Surrogate-model predictions

At the ML-estimated HSE06 hybrid DFT level, Zn substituting for Zr neighboring Sn substituting for Zr in monoclinic ZrO$_2$ (remark: shallow levels aren't counted) shows a (2−/4−) charge transition level below the CBM of 0.77 eV. At the ML-HSE06 hybrid DFT level, Zr on Hf's site next to interstitial Li in HfO2 (Pca21) shows a binding energy E$_b$ for (Zr$_{\mathrm{Hf}}$–Li$_{\mathrm{i}}$) (q = +1) from Zr$_{\mathrm{Hf}}$ (q = 0) + Li$_{\mathrm{i}}$ (q = +1) (positive if bound) of 0.02 eV. At the ML-HSE06 hybrid DFT level, a Li interstitial defect neighboring C substituting for Ga in wurtzite GaN (No. 186) (remark: shallow levels aren't counted) shows a (+/0) charge transition level above the VBM of 2.9 eV. According to ML-HSE06 hybrid DFT, Te substituting for O neighboring Hf substituting for In in ZnGaInO$_4$ (No. 10) (ordered alloy) has a binding energy E$_b$ for Fermi energy at the valence band edge (positive if bound) of -0.92 eV. According to estimated HSE06 hybrid DFT, a K interstitial defect neighboring a F interstitial defect in alpha-quartz SiO$_2$ has a binding energy E$_b$ for (F$_{\mathrm{i}}$–K$_{\mathrm{i}}$) (q = 0) from F$_{\mathrm{i}}$ (q = -1) + K$_{\mathrm{i}}$ (q = +1) (positive if bound) of 1.52 eV. At the ML-HSE06 hybrid DFT level, C on O's site next to interstitial N in bixbyite In2O3 (Ia-3) shows a binding energy E$_b$ for neutral defects (positive if bound) of 3.14 eV. At the estimated HSE06 hybrid DFT level, Zr substituting for Al neighboring Na substituting for Al in wurtzite AlN (remark: shallow levels aren't counted) shows a (0/−) charge transition level above the VBM of 1.24 eV. At the ML-predicted HSE06 hybrid DFT level, a Mn interstitial defect neighboring Cd substituting for Al in sapphire (Al$_2$O$_3$) shows a binding energy E$_b$ for Fermi energy at mid-gap (positive if bound) of 0.74 eV.